Surrogate-model predictions for known or invented materials.

Calculations on amorphous Zr41La30Ag29 oxide with ML-r2SCAN+rVV10 (remark: a learned potential made the glass) yield a modulus of elasticity in tension of 91 GPa.

Calculations on the GaAsSb (Sb fraction 0.875)–InGaSb (In fraction 0.1875) heterointerface, coherently strained to (001)-oriented InAs with ML-HSE06+SOC (remark: this method failed a lab check) yield a band offset VBM(GaAs$_{0.125}$Sb$_{0.875}$) − VBM(In$_{0.1875}$Ga$_{0.8125}$Sb) of -0.12 eV.

With ML-r2SCAN, we obtain for a film of TaV on a-HfO$_2$ (remark: a learned potential made the glass) an unrelaxed W$_{sep}$ of 3.52 J/m2.

Calculations on the manganese–nickel anti-site defect pair in NiMn (P4/mmm, No. 123) (charge: 0) with ML-r2SCAN yield a total energy change on exchanging the positions of two nearby atoms of 1.39 eV.

Calculations on NaLi3CaHfIn2O8 (R3) with ML-r2SCAN, quasi-harmonic to first order yield a r2SCAN-calculated average linear thermal expansivity at T = 300 K of 12.5 ppm/K.

Calculations on In$_2$Y$_{15}$C$_3$Se$_3$N$_2$ (P$\bar{4}$, No. 81) with ML-r2SCAN yield a room-temperature resistivity of 130 micro-ohm cm.

Calculations on amorphous Ca59Nb27Mg14 with ML-r2SCAN (remark: a learned potential made the glass; the modulus is about 15% above a fully relaxed glass's) yield a modulus of elasticity in tension of 24.3 GPa.

Calculations on SrHf0.5Ti0.5O3/Sr0.5Ca0.5Sn0.25Ti0.75O3 on K0.5Na0.5TaO3(001) with an ML model of a dielectric-dependent hybrid+SOC (remark: this method failed a lab check) yield a band offset VBM(SrHf$_{0.5}$Ti$_{0.5}$O$_3$) − VBM(Sr$_{0.5}$Ca$_{0.5}$Sn$_{0.25}$Ti$_{0.75}$O$_3$) of -0.14 eV.